These calculated values have been blurred a little, so none is exact

When the N_O–V_Ga center in monoclinic Ga2O3 is calculated with approximate HSE06 (remark: N_O–v_Ga(-4) may not be converged; N_O–v_Ga can rearrange into a lower defect; v_Ga can rearrange into a lower defect), the E_b for N_O′ + V_Ga′′′ ⇌ (N_O-V_Ga)′′′′ (energy cost of separating the pair) is -1.4 eV.